Estimates, from a fitted model

Columns: ML-estimated specific resistance [μΩ cm]; ML-estimated volume per atom [Å³]; ML-estimated Debye temperature [K]; ML-estimated room-temperature thermal conductivity [W/(m K)]
ZnV2C = 38, 11.97, 578, 26.8
Ni2CuO2 = 46, 10.22, 382, 14.3
Ni0.95Mg0.05P3 = 170, 15.02, 523, 10.7
CoGdNb5 = 68, 18.70, 266, 13.6
SrNi2As1.58P0.42 = 49, 17.79, 263, 17.3
Au11Ir18Si8 = 58, 14.67, 239, 14.8
Co7.29Fe1.71S8 = 180, 14.78, 404, 4.27
CMgPt3 = 90, 13.83, 209, 10.4
IrSn0.18In2.82 = 160, 21.6, 237, 3.98
FeScSi = 170, 15.14, 472, 6.9
TiC2 (titanium dicarbide) = 42, 9.55, 858, 43.5
NaCl-type cerium monocarbide = 110, 18.72, 296, 11.7
Ir8N12Pr21Sb7 = 230, 21.4, 241, 3.18
Al0.42Ta0.58 = 36, 16.57, 375, 26.7
Eu0.9Yb0.1 = 110, 47.0, 117, 1.18
CaNi9Si4 = 59, 12.36, 435, 15.8